Estimated by a model fitted to DFT

Task: estimate the estimated r2SCAN+rVV10 result for Fd-3m LaRh2(111) on I41/amd YSi2(001).
Answer: work of separation 3.36 J/m²

Q: What does estimated r2SCAN+rVV10 give for hexagonal AuSn(10-10) on a tetragonal CuGaSe2(101) substrate (remark: this method failed a lab check: work of separation)?
A: The work of separation is 0.77 J/m².

Q: What does estimated r2SCAN+rVV10 give for orthorhombic NiSi(111) on a tetragonal MgF2(100) substrate (remark: this method failed a lab check: work of separation)?
A: The work of separation is 0.49 J/m².

Task: estimate the estimated r2SCAN+rVV10 result for tetragonal Cu2CdSiTe4(001) on a tetragonal TlSe(211) substrate.
Answer: work of separation 0.47 J/m²

Q: What does estimated r2SCAN+rVV10 give for P-3m1 Ni2In3(0001) on P-3m1 Co2AlSi2(0001)?
A: The work of separation is 2.03 J/m².

Q: What does estimated r2SCAN+rVV10 give for R-3m Sb2Te2Se(0001) on F-43m InP(111)B?
A: The work of separation is 0.33 J/m².

Task: estimate the estimated r2SCAN+rVV10 result for tetragonal AgYTe2(100) on a SiO2(001) [P41212] substrate.
Answer: work of separation 1.48 J/m²

Task: estimate the estimated r2SCAN+rVV10 result for cubic TiRu(110) on an orthorhombic AuSn4(001) substrate.
Answer: work of separation 2.84 J/m²

Q: What does estimated r2SCAN+rVV10 give for rhombohedral GaF3(01-12) on a rhombohedral ZnPtF6(01-12) substrate?
A: The work of separation is 1.44 J/m².

Q: What does estimated r2SCAN+rVV10 give for cubic TiRu(100) on a D0a TaNi3(010) substrate?
A: The work of separation is 6.11 J/m².

Task: estimate the estimated r2SCAN+rVV10 result for R-3m Bi(01-15) on Pm-3m YMg(110).
Answer: work of separation 1.54 J/m²

Task: estimate the estimated r2SCAN+rVV10 result for cubic VH2(111) on a B2 TbMg(100) substrate.
Answer: work of separation 2.52 J/m²

Q: What does estimated r2SCAN+rVV10 give for orthorhombic Pd7Se4(010) on a hexagonal TiB2(0001) substrate?
A: The work of separation is 4.64 J/m².

Task: estimate the estimated r2SCAN+rVV10 result for P4/mmm CoPt(001) on I-42d CuGaSe2(110) (remark: this method failed a lab check: work of separation).
Answer: work of separation 2.38 J/m²

Q: What does estimated r2SCAN+rVV10 give for Fm-3m Pd(110) on R-3m KNdS2(10-11) (remark: this method failed a lab check: work of separation)?
A: The work of separation is 1.45 J/m².

Q: What does estimated r2SCAN+rVV10 give for P21/m ZrTe3(001) on P4mm BaTiO3(110) (remark: this method failed a lab check: work of separation)?
A: The work of separation is 0.46 J/m².

Task: estimate the estimated r2SCAN+rVV10 result for L21 Co2FeAl(100) on a hexagonal Nb2GaC(0001) substrate.
Answer: work of separation 5.54 J/m²

Task: estimate the estimated r2SCAN+rVV10 result for D022 NbGa3(112) on a β-TeO3(01-12) substrate (remark: this method failed a lab check: work of separation).
Answer: work of separation 3.51 J/m²

Task: estimate the estimated r2SCAN+rVV10 result for hexagonal ScTe(10-11) on a rhombohedral MoB2(10-14) substrate.
Answer: work of separation 2.29 J/m²

Task: estimate the estimated r2SCAN+rVV10 result for cubic ZrIr3(100) on a cubic CeO2(111) substrate (remark: this method failed a lab check: work of separation).
Answer: work of separation 2.25 J/m²

Q: What does estimated r2SCAN+rVV10 give for cubic TiRu(100) on a cubic NaF(100) substrate (remark: this method failed a lab check: work of separation)?
A: The work of separation is 1.33 J/m².

Task: estimate the estimated r2SCAN+rVV10 result for cubic BP(110) on a rhombohedral GeSb2Te4(0001) substrate.
Answer: work of separation 0.33 J/m²

Task: estimate the estimated r2SCAN+rVV10 result for rock-salt KF(100) on a tetragonal Pr2O2Te(101) substrate.
Answer: work of separation 0.58 J/m²

Task: estimate the estimated r2SCAN+rVV10 result for Fm-3m LaTe(100) on Pnma Ba3GeO(010) (remark: this method failed a lab check: work of separation).
Answer: work of separation 0.64 J/m²